Machine-learning estimates, not calculations

Formula & Symmetry & Case & Theory & Remark & Result \\
\hline
BeO & P6$_{3}$mc & $\mathrm{S_{i}}$ migration, wurtzite, q = -2 & surrogate DFT-r2SCAN & - & migration barrier 2.33 eV \\
rhombohedral perovskite AlLaO$_{3}$ & - & complex formed by interstitial chlorine and a hafnium substitutional on aluminum & surrogate DFT-HSE06 & shallow levels aren't counted & transition level ε(+1/0) measured down from the CBM 2.35 eV \\
BN & F$\bar{4}$3m & complex formed by interstitial sodium and a tantalum substitutional on boron & ML-DFT-HSE06 & shallow levels aren't counted & transition level ε(+2/+1) measured from the VBM 3.15 eV \\
cubic diamond (C) & - & complex formed by substitutional germanium and substitutional silver & ML-predicted DFT-HSE06 & - & pair binding energy for $\mathrm{Ag_{C}}^{×}$ + $\mathrm{Ge_{C}}^{×}$ -> ($\mathrm{Ag_{C}}$–$\mathrm{Ge_{C}}$)$^{×}$ (> 0 is attractive) 1.26 eV \\
ZnGaInO$_{4}$ & P2/m & complex formed by a zirconium substitutional on zinc and a zirconium substitutional on gallium, alloy in an ordered configuration & ML-predicted DFT-HSE06 & - & pair binding energy for E$_{F}$ at the VBM (> 0 is attractive) -0.38 eV \\
monoclinic HfO2 & P21/c & interstitial Li next to interstitial Na & estimated DFT-HSE06 & shallow levels aren't counted & transition level ε(+2/0) measured from the VBM 5.06 eV \\
diamond-cubic Ge & Fd$\bar{3}$m & complex formed by interstitial nitrogen and substitutional sulfur & ML-DFT-HSE06 & - & pair binding energy for neutral defects (> 0 is attractive) 1.42 eV \\
alpha-quartz SiO$_{2}$ & - & complex formed by interstitial potassium and interstitial potassium & ML-estimated DFT-HSE06 & - & pair binding energy for $\mathrm{K_{i}}$′ + $\mathrm{K_{i}}^{•}$ -> ($\mathrm{K_{i}}$–$\mathrm{K_{i}}$)$^{×}$ (> 0 is attractive) 2.11 eV \\
alpha-Al2O3 & R-3c & interstitial Fe next to interstitial Mn & ML-DFT-HSE06 & - & pair binding energy for $\mathrm{Fe_{i}}^{•}$ + $\mathrm{Mn_{i}}^{••}$ -> ($\mathrm{Fe_{i}}$–$\mathrm{Mn_{i}}$)$^{•••}$ (> 0 is attractive) -0.22 eV \\
4H-SiC & - & complex formed by a silicon-on-carbon antisite and a cadmium substitutional on carbon & ML-predicted DFT-HSE06 & shallow levels aren't counted & transition level ε(−1/−2) measured from the VBM 2.27 eV \\
ZrHfO$_{4}$ & Pc & complex formed by a strontium substitutional on hafnium and a silver substitutional on hafnium, alloy in an ordered configuration & surrogate DFT-HSE06 & shallow levels aren't counted & transition level ε(−3/−4) measured from the VBM 2.11 eV \\
Sc$_{2}$O$_{3}$ & Ia$\bar{3}$ & vacancy-assisted diffusion of substitutional antimony on scandium sites, bixbyite, q = -1 & estimated DFT-r2SCAN & - & migration barrier 2.68 eV \\
MgO & Fm-3m & Br migration by the interstitial mechanism, rock-salt, charge +3 & ML-estimated DFT-r2SCAN & - & migration barrier 2.51 eV \\
anatase TiO2 & I41/amd & Mo on Ti's site next to interstitial C & ML-predicted DFT-HSE06 & - & pair binding energy for neutral defects (> 0 is attractive) 0.69 eV \\
zinc-blende GaP & F-43m & Cl on P's site next to La on Ga's site & surrogate DFT-HSE06 & shallow levels aren't counted & transition level ε(+1/0) measured from the VBM 1.5 eV \\
HfSiO$_{4}$ & I4$_{1}$/amd & complex formed by a strontium substitutional on hafnium and an aluminum substitutional on hafnium & ML-estimated DFT-HSE06 & shallow levels aren't counted & transition level ε(−2/−3) measured from the VBM 1.95 eV \\